# Values estimated by a neural network for possibly hypothetical materials

Within ML-DFT (r2SCAN), Pd in Ta at 550 K is found to have a free energy of grain boundary segregation of -0.54 eV.